Estimated by a model fitted to DFT

Q: What does ML-r2SCAN+rVV10 give for Pd16S7 (110) grown on TbTe (100)?
A: The work of separation W_sep is 2.1 J/m2.

Task: estimate the ML-r2SCAN+rVV10 result for Ru (10-10) grown on tetragonal BaTiO3 (210) (remark: this method failed a lab check: work of separation).
Answer: work of separation W_sep 2.1 J/m2